Values estimated by a neural network for known or invented materials (not calculations):

- CuNbO3 (R3c), Cu and Nb on each other's sites, charge: 0: ML-DFT-r2SCAN E$_{f}$ (close antisite pair) 1.42 eV
- rhombohedral Ba$_{5}$Ca$_{5}$AlSnAu$_{4}$ (R3m), Ca–Au antisite pair, charge: 0: ML-DFT-r2SCAN E$_{f}$ (close antisite pair) 1.09 eV